Machine-learning estimates for materials that may not exist

When amorphous Zr49Ta40P11 oxide is calculated with ML-r2SCAN meta-GGA (remark: a learned potential made the glass), the static relative permittivity ε$_r$ is 18.1.
When silicon carbide (110) [F-43m] covered by CuBSe$_2$ (101) [I-42d] is calculated with ML-r2SCAN+rVV10 (remark: this method failed a lab check), the ideal work of separation (W$_{sep}$) is 1.65 J m-2.